compound & symmetry & case & method & result \\
\hline
Y2HfS5 & #62 & - & ML-HSE06 & estimated minimum vertical band gap in the presence of SOC 2.03 eV \\
SmCo2Cu2 & #139 & (103) slab & ML-r2SCAN & average surface stress (fxx + fyy)/2 (positive in tension) 0.99 N/m \\
ZnCdCo7Ni7P4 & #1 & - & ML-r2SCAN & ρ0 × λ 27.1 ×10⁻¹⁶ Ω m² \\
Bi2NiGaO6 & R3 & - & ML-r2SCAN+U and HSE06 & longitudinal e_max 2.24 C/m2 \\